Surrogate-model predictions

Calculations on P63/mmc MoS2(0001) on Fm-3m Li2O(111) with ML-estimated r2SCAN+rVV10 yield an ideal work of separation (W_sep) of 0.39 J/m^2.
Calculations on NiCl2(0001) [R-3m] on a CdS(10-10) [P63mc] substrate with ML-estimated r2SCAN+rVV10 yield an ideal work of separation (W_sep) of 0.22 J/m^2.
Calculations on Os(10-10) [P63/mmc] on a CaCN2(01-12) [R-3m] substrate with ML-estimated r2SCAN+rVV10 (remark: this method failed a lab check: work of separation) yield an ideal work of separation (W_sep) of 1.1 J/m^2.
With ML-estimated r2SCAN+rVV10, we obtain for TiAl(101) on ZrSi(210) (FeB structure) (remark: this method has passed no lab check, and failed one on pairs that react) a separation work of 3.1 J/m^2.
With ML-estimated r2SCAN+rVV10, we obtain for Ni3Si(110) [Pm-3m] on a Pd2Si(10-10) [P-62m] substrate an ideal work of separation (W_sep) of 4.16 J/m^2.
With ML-estimated r2SCAN+rVV10, we obtain for Cu(110) [Fm-3m] on a NdTe(100) [Fm-3m] substrate an ideal work of separation (W_sep) of 1.71 J/m^2.
Calculations on WSi2(110) [I4/mmm] on a WSe2(0001) [P63/mmc] substrate with ML-estimated r2SCAN+rVV10 (remark: this method failed a lab check: work of separation) yield an ideal work of separation (W_sep) of 0.62 J/m^2.
With ML-estimated r2SCAN+rVV10, we obtain for Ni3Se2(10-11) [R32] on a SrN6(001) [Fddd] substrate (remark: this method failed a lab check: work of separation) an ideal work of separation (W_sep) of 0.49 J/m^2.
With ML-estimated r2SCAN+rVV10, we obtain for K2PtS2(001) [Immm] on a CuAlTe2(110) [I-42d] substrate an ideal work of separation (W_sep) of 0.33 J/m^2.
With ML-estimated r2SCAN+rVV10, we obtain for Fe(110) on LaAlO3(10−14) (remark: this method failed a lab check: a work of adhesion's change between two substrates) a separation work of 1.5 J/m^2.
Calculations on R3c BiAlO3(11-20) on Immm Na2PtO2(001) with ML-estimated r2SCAN+rVV10 yield an ideal work of separation (W_sep) of 1.19 J/m^2.
Calculations on Fm-3m TbTe(100) on Cmc21 WP2(021) with ML-estimated r2SCAN+rVV10 yield an ideal work of separation (W_sep) of 1.61 J/m^2.
Calculations on Mg(0001) on C54-type TiSi2(111) with ML-estimated r2SCAN+rVV10 (remark: this method has passed no lab check, and failed one on pairs that react) yield a separation work of 1.45 J/m^2.
With ML-estimated r2SCAN+rVV10, we obtain for Pd5B2(100) [C2/c] on a TiAl(101) [P4/mmm] substrate an ideal work of separation (W_sep) of 3.98 J/m^2.
Calculations on YRh2(111) [Fd-3m] on a Pr2O2S(0001) [P-3m1] substrate with ML-estimated r2SCAN+rVV10 (remark: this method failed a lab check: work of separation) yield an ideal work of separation (W_sep) of 1.61 J/m^2.
Calculations on CdS(10-10) [P63mc] on a Sr2PdO3(001) [Immm] substrate with ML-estimated r2SCAN+rVV10 yield an ideal work of separation (W_sep) of 0.73 J/m^2.
Calculations on NbSe2(0001) [P63/mmc] on a BAs(111)B [F-43m] substrate with ML-estimated r2SCAN+rVV10 (remark: this method failed a lab check: work of separation) yield an ideal work of separation (W_sep) of 1.16 J/m^2.
Calculations on SrS2(112) [I4/mcm] on a BAs(110) [F-43m] substrate with ML-estimated r2SCAN+rVV10 yield an ideal work of separation (W_sep) of 0.81 J/m^2.
Calculations on I-42m Zr3GeO8(001) on Pm-3m KHgF3(100) with ML-estimated r2SCAN+rVV10 yield an ideal work of separation (W_sep) of 1.33 J/m^2.
Calculations on Os(0001) on Si-terminated La2SiO5(010) with ML-estimated r2SCAN+rVV10 (remark: this method failed a lab check: a work of adhesion's change between two substrates) yield a separation work of 1.14 J/m^2.
Calculations on Hf2S(0001) [P63/mmc] on a Pd3Sn(100) [Pm-3m] substrate with ML-estimated r2SCAN+rVV10 yield an ideal work of separation (W_sep) of 5.07 J/m^2.
Calculations on Cr(110) [Im-3m] on a TiS3(10-1) [P21/m] substrate with ML-estimated r2SCAN+rVV10 (remark: this method failed a lab check: work of separation) yield an ideal work of separation (W_sep) of 3.35 J/m^2.
Calculations on MoN(10-11) [P63mc] on a Ta3S2(010) [Aem2] substrate with ML-estimated r2SCAN+rVV10 yield an ideal work of separation (W_sep) of 1.61 J/m^2.
With ML-estimated r2SCAN+rVV10, we obtain for TiC(100) [Fm-3m] on a TiIr3(100) [Pm-3m] substrate an ideal work of separation (W_sep) of 4.18 J/m^2.